According to ML-r2SCAN, Ca2CeMg3ZnAg2 (space group P-1, no. 2) has an imaginary part of the interband dielectric function at 3 eV of 5.97.

At the ML-r2SCAN level, Ca3N3Zn8 (space group P-3m1) shows an imaginary part of the interband dielectric function at 3 eV of 9.5.